Rough figures, taken from calculations and perturbed at random

1. HfSiO4 in I41/amd, single N atom replacing O and Al substituting for Si on neighbouring sites: approximate HSE06 ε(-1/-2) referenced to the valence band edge 3.21 eV
2. monoclinic ZrO2, N substituting for O beside Ga at a Zr site: approximate HSE06 ε(+4/+3) referenced to the valence band edge 0.8 eV